# Estimates from a network trained on simulations

Q: What does ML-r2SCAN meta-GGA give for Bi3Ti on amorphous Al2O3 (remark: a learned potential made the glass; this method failed a lab check)?
A: The effective gate work function φm,eff is 4.23 eV.

Task: estimate the ML-r2SCAN meta-GGA result for Ge2Np2O7 in C2/m.
Answer: conduction-band effective mass 5.3 m₀